Al (aluminium) in I4/mmm, No. 139, dilute Ti impurity by ML-r2SCAN → E_sol relative to the pure solute element -1.1 eV
Te–Zr–O glass (20.7 at.% Te, 12.7 at.% Zr and 66.7 at.% O) by ML-r2SCAN (remark: a learned potential made the glass) → dielectric constant κ (static) 18
BaLa3Gd3PtO15 in P21/c, (001) surface, from the bulk band edges by ML-HSE06 → ionization potential (IP) 5.2 eV
WC-type MoP(10-10) contact to monoclinic La2Si2O7(001) by ML-r²SCAN+rVV10 with HSE06 band edges (remark: this method failed a lab check) → electron Schottky barrier 3.5 eV
ErCo2B2 in P-42m by ML-r2SCAN → incompressibility 181 GPa
Ba2GeO4 in P21/c, N on O's site by ML-HSE06 (remark: further charges may be stable) → acceptor level (−1/0) above Ev 2.7 eV
Cd(HF)2(NbF6)2 in P-1 by ML-r²SCAN+rVV10 → conduction-band effective mass 25 m0
GeAsTe glass (atomic ratio Ge:As:Te = 26:25:49) by ML-r²SCAN+rVV10 (remark: a learned potential made the glass) → Young's modulus 23 GPa
B4Ce2Mn5 in Fmmm, No. 69 by ML-r2SCAN → estimated bandgap energy 0.0 eV
HfPd3 contact on CdSe(0001) by ML-r2SCAN → interface energy E_int 1.0 J/m²
Ru4Sb12Sr in Im-3, No. 204 by ML-r²SCAN, from the Fermi surface → ⟨ωp⟩ 1.7 eV
AgReRu3Si2 (110) in I41md, No. 109 by ML-r2SCAN → surface formation energy 2.0 J/m²
Be8Ge16N31PZn8 in P1, No. 1 by ML-r2SCAN (remark: without LO-TO splitting) → top zone-centre optical mode 855 cm^-1
Yb3Ge5 contact on AlP(001) by ML-r2SCAN → interface energy E_int 0.4 J/m²
Sr2Zn3O5 in Cmmm by ML-r2SCAN → orientation-averaged linear expansion coefficient α(300 K) 13 ppm/°C
Au2MgPt5 in I4/mmm, No. 139 by ML-r2SCAN → formation energy per atom -0.3 eV/atom
In0.1875Al0.25Ga0.5625As0.375P0.625/In0.0625Al0.9375As on GaAs0.3125P0.6875(001) by ML-HSE06 + SOC (remark: this method failed a lab check) → valence band step from In0.0625Al0.9375As to In0.1875Al0.25Ga0.5625As0.375P0.625 0.0 eV
O8Pt3Rb4 (11-20) in R-3m, No. 166 by ML-r2SCAN → surface formation energy 0.5 J/m²
Ba9Ge16Sn6Sr6 in C2/m, No. 12 by ML-r2SCAN → ħω_p 1.4 eV
LuSi on H-terminated diamond(001) by ML-r²SCAN with HSE06 band edges (remark: this method failed a lab check) → electron Schottky barrier 4.2 eV
AuLa4Ru2 in Cc, No. 9 by ML-r2SCAN → shear modulus 17 GPa
O2P in I41/a, No. 88 by ML-r2SCAN → orientation-averaged linear expansion coefficient α(300 K) 15 ppm/°C
F2Se3Te2 in P-1, No. 2, selenium on the fluorine site (Se(F)), in the growth environment that most promotes this defect by ML-r²SCAN+rVV10 with HSE06 band edges (remark: further charges may be stable) → formation energy with the Fermi level at midgap 0.7 eV
Bi3O15Sc4Y3 in P-1, No. 2 by ML-HSE06 → estimated bandgap energy 4.0 eV